Machine-learning estimates, not calculations

estimated HSE06 gives interstitial Ni beside N substituting for P in zinc-blende GaP (space group F-43m) a binding energy (positive if they attract) (Fermi level at the conduction band's bottom) of 0.29 eV.